Estimates, from a fitted model

# ML-estimated hardness [GPa]; ML-estimated modulus of elasticity [GPa]; ML-estimated formation enthalpy [eV/at.]; ML-estimated bulk modulus K [GPa]; ML-estimated characteristic Debye temperature [K]
Mo7V3, 4.28 266 -0.10 240 445
In2PdS4, 2.65 54 -0.65 45 225
As0.95Sb0.05S, 0.68 19.6 -0.17 12 177
Gd1.38Sb0.62S3, 2.32 74 -1.7 61 261
Lu3Ga5O12 garnet, 14.7 234 -2.9 180 506
EuZn2, 2.05 51 -0.34 43 198
Co0.5Si2.33Pd0.5, 9.9 159 -0.31 150 458
Mn3AlC2, 8.2 234 -0.20 150 590
Mg7SiS12, 3.70 80 -1.3 64 418
Zr0.88V0.12N, 22.8 375 -1.8 240 591
Mn0.87Fe0.13TiO3, 6.6 179 -2.8 170 556
Cs0.03K0.97B6, 23.1 239 -0.15 130 851
YVRhSi2, 7.5 210 -0.9 140 413